Estimates, from a fitted model

# ML-estimated highest phonon frequency [cm⁻¹]; ML-estimated Young's modulus [GPa]; ML-estimated total thermal conductivity [W/(cm K)]; ML-estimated enthalpy of formation [eV/atom]
NiBrO is 601, 67, 0.066, -0.8
SrReH9 is 2084, 44, 0.022, -0.22
GdAu12 is 160, 78, 0.53, -0.17
Ca0.9Sr0.1CuO2 is 596, 160, 0.050, -2.0
Ti0.99Ta0.01PdGe is 290, 190, 0.042, -0.72
LiRhC2 is 1523, 130, 0.17, -0.01
YGeS is 293, 130, 0.17, -1.6
Pr4Bi3I3O9 is 565, 76, 0.012, -2.4